Surrogate-model predictions for real and hypothetical materials.

Q: What does ML-r2SCAN give for strontium metaborate [P4̄]?
A: The electronic part of the relative permittivity at the r²SCAN level is 2.91.